Surrogate-model predictions (not calculations):

Formula; Space group; Theory; Fraction of incident sunlight absorbed by an opaque specimen [%]
Ba3LaMg4Ru4Au4; P-4m2, No. 115; ML-r2SCAN; 43.1
MgMo6; R-3; ML-r2SCAN; 35.2
ordered YSi0.75Ge0.25Os; P3m1, No. 156; ML-r2SCAN; 51.0
Sr11Ni2SnAu5; Pm, No. 6; ML-r2SCAN; 44.6
La2Ni7Si12; P-6, No. 174; ML-r2SCAN; 43.6
ScPtCo; I4mm, No. 107; ML-r2SCAN; 45.5
AuIn3Sn2S8; R3m; ML-r2SCAN; 72.8
Ca3Pd2Ge2; C2/m, No. 12; ML-r2SCAN; 47.5
Zn3Sc13; Amm2, No. 38; ML-r2SCAN; 43.3
Ta6CoSi; Pm-3; ML-r2SCAN; 35.9
Zn2Ni5Sn2Ge3Pd3; C2/m; ML-r2SCAN; 38.8
Er2Al2RhAu7; Cm, No. 8; ML-r2SCAN; 37.1
Ca2TbZn2Ga2; R-3m, No. 166; ML-r2SCAN; 42.6
VSn6In; P4/mmm; ML-r2SCAN; 24.9
Rh5Pt; Cmmm, No. 65; ML-r2SCAN; 16.1
Ba3Sb7Pd6Pb2; P2_12_12_1, No. 19; ML-r2SCAN; 46.1
ZrTa4B5; P4/mmm, No. 123; ML-r2SCAN; 44.3
La4IrGe3; Pmm2, No. 25; ML-r2SCAN; 48.0
Fe6YPt; P4/mmm, No. 123; ML-r2SCAN; 37.4
Mg2Pd2AgZn5; P4/mbm, No. 127; ML-r2SCAN; 21.0
Ga8NSe4S3; R-3m, No. 166; ML-r2SCAN; 58.1
Mg7Co7O2; P2_1/c, No. 14; ML-r2SCAN; 44.8
Ba2Pt6SiC; R-3m, No. 166; ML-r2SCAN; 45.8
Mo3SiN; Pm-3m, No. 221; ML-r2SCAN; 32.8
DyNi2B2C; I4/mmm, No. 139; ML-r2SCAN; 45.4
LaNiAl4; Cmcm, No. 63; ML-r2SCAN; 38.2
Sc2YMn4Ga2; C2/m; ML-r2SCAN; 45.1
SrSi4Mg4; I4/m, No. 87; ML-r2SCAN; 53.3
TiSbSe4; P2/m, No. 10; ML-r²SCAN+rVV10; 63.4
Y3Sb2Ti; Immm, No. 71; ML-r²SCAN+rVV10; 55.6
Ba10Sr3Zn3Ge3Pt2; Pnma, No. 62; ML-r2SCAN; 53.5
Ca8Zn2Fe3Ni3O24; P-4m2, No. 115; ML-r²SCAN+U; 66.7